| Compound | Symmetry | Method | Result |
|---|---|---|---|
| FeMg4 | Ibam, no. 72 | ML-r²SCAN | reflectance (450 nm) 72 % |
| BaO5Pt2 | Cmcm, no. 63 | ML-r²SCAN | cohesive energy 4.6 eV/atom |